Estimated by a model fitted to DFT

surrogate r²SCAN+rVV10 run on P-6m2 WC(10-10) on P6/mmm ThNi2(10-10) finished: work of separation = 4.55 J/m²
surrogate r²SCAN+rVV10 run on cubic Mo3Ga(110)/β-Mn-type Mo3Al2C(110) finished: work of separation = 5.09 J/m²
surrogate r²SCAN+rVV10 run on α-Ga(111)/monoclinic As2Se3(010) (remark: this method failed a lab check: work of separation) finished: work of separation = 0.67 J/m²
surrogate r²SCAN+rVV10 run on film of CuAu(101) on tetragonal zirconia-type HfO2(001) (remark: this method failed a lab check: a work of adhesion's change between two substrates) finished: work of separation = 0.85 J/m²
surrogate r²SCAN+rVV10 run on P4/mcc NbTe4(100) on P3121 BeF2(10-11) (remark: this method failed a lab check: work of separation) finished: work of separation = 0.27 J/m²
surrogate r²SCAN+rVV10 run on NiAl(110) on Sr-ended SrZrO3(010) (orthorhombic perovskite structure) (remark: this method failed a lab check: a work of adhesion's change between two substrates) finished: work of separation = 1.08 J/m²
surrogate r²SCAN+rVV10 run on bcc W(110)/rhombohedral LiCoO2(10-14) (remark: this method failed a lab check: work of separation) finished: work of separation = 2.67 J/m²
surrogate r²SCAN+rVV10 run on Fd-3m Si(111) on F-43m InSb(100) finished: work of separation = 1.83 J/m²
surrogate r²SCAN+rVV10 run on trigonal TiSe2(0001)/cubic Cu3Au(111) finished: work of separation = 1.09 J/m²
surrogate r²SCAN+rVV10 run on P63/mmc Ti(10-10) on F-43m BeS(110) (remark: this method failed a lab check: work of separation) finished: work of separation = 2.05 J/m²
surrogate r²SCAN+rVV10 run on hexagonal Pt2B(0001)/orthorhombic Ag2BaSnSe4(001) (remark: this method failed a lab check: work of separation) finished: work of separation = 1.2 J/m²
surrogate r²SCAN+rVV10 run on α-Ge3N4(10-10)/perovskite LaLuO3(100) finished: work of separation = 2.26 J/m²
surrogate r²SCAN+rVV10 run on orthorhombic Pd3Te2(021)/trigonal La2O3(0001) (remark: this method failed a lab check: work of separation) finished: work of separation = 0.81 J/m²
surrogate r²SCAN+rVV10 run on cubic HfW2(110)/orthorhombic GaO2H(100) (remark: this method failed a lab check: work of separation) finished: work of separation = 2.47 J/m²
surrogate r²SCAN+rVV10 run on cubic Li2Se(110)/monoclinic Lu2WO6(001) finished: work of separation = 1.01 J/m²
surrogate r²SCAN+rVV10 run on F-43m InSb(110) on Fddd Sc2S3(001) finished: work of separation = 0.37 J/m²
surrogate r²SCAN+rVV10 run on film of NiAl(110) on MoN(10−11) (remark: this method has passed no lab check, and failed one on pairs that react) finished: work of separation = 3.59 J/m²
surrogate r²SCAN+rVV10 run on trigonal ZrTe2(0001)/cubic ZrO2(110) (remark: this method failed a lab check: work of separation) finished: work of separation = 0.5 J/m²
surrogate r²SCAN+rVV10 run on film of Ce(111) on Al-terminated Ti3AlC2(0001) (remark: this method has passed no lab check, and failed one on pairs that react) finished: work of separation = 2.69 J/m²
surrogate r²SCAN+rVV10 run on Pm-3m Mg3NF3(100) on P4mm PbTiO3(210) finished: work of separation = 1.61 J/m²
surrogate r²SCAN+rVV10 run on P4/mmm TiAl(110) on F-43m BeSe(110) (remark: this method failed a lab check: work of separation) finished: work of separation = 0.93 J/m²
surrogate r²SCAN+rVV10 run on hexagonal SrCuAs(11-20)/cubic SrCl2(111) finished: work of separation = 0.43 J/m²
surrogate r²SCAN+rVV10 run on trigonal Sb2Te(0001)/bcc Cs(111) finished: work of separation = 0.69 J/m²
surrogate r²SCAN+rVV10 run on MoSi2-type TaNi2(110)/C15 YRh2(111) finished: work of separation = 3.53 J/m²
surrogate r²SCAN+rVV10 run on orthorhombic AuSn4(001)/hexagonal C(0001) finished: work of separation = 0.34 J/m²
surrogate r²SCAN+rVV10 run on P63/mmc Ho(10-10) on I4/mmm Sr2ZnN2(001) (remark: this method failed a lab check: work of separation) finished: work of separation = 1.69 J/m²
surrogate r²SCAN+rVV10 run on cubic SrS(100)/orthorhombic BaBr2(100) finished: work of separation = 0.34 J/m²
surrogate r²SCAN+rVV10 run on Pnma IrSi(011) on P63/mmc Cr2AlC(0001) finished: work of separation = 4.28 J/m²
surrogate r²SCAN+rVV10 run on I41/amd WB(001) on R-3m Bi(0001) finished: work of separation = 1 J/m²
surrogate r²SCAN+rVV10 run on film of NiAl(110) on Nb2C(01−11) (remark: this method has passed no lab check, and failed one on pairs that react) finished: work of separation = 3.24 J/m²
surrogate r²SCAN+rVV10 run on P6222 TaGe2(0001) on Cmcm TiSi2(010) finished: work of separation = 3.45 J/m²
surrogate r²SCAN+rVV10 run on L12 CuAu3(110)/orthorhombic Sb2Se3(100) (remark: this method failed a lab check: work of separation) finished: work of separation = 0.97 J/m²